In2SbSeS (P-3m1) was studied in ML-r2SCAN+rVV10 shifted to the HSE06 gap, where its double refraction for 589 nm light equals 0.242.
Within ML-r2SCAN shifted to the HSE06 gap, Sr7Cl2F12 (P-6) is found to have a double refraction for 589 nm light of 0.0063.
Within ML-r2SCAN shifted to the HSE06 gap, TlTi2(AsO4)3 (R-3c, No. 167) is found to have a double refraction for 589 nm light of 0.048.
Within ML-r2SCAN+U shifted to the HSE06 gap, MnGeTeO6 (P312, No. 149) is found to have a double refraction for 589 nm light of 0.059.